* MgNa$_2$C$_3$H [P4/mbm]: ML-r²SCAN shifted to the HSE06 gap estimated onset above band gap 0.573 eV
* CuInZrSe$_3$ [Cmcm]: ML-r²SCAN electron polaron binding 26 meV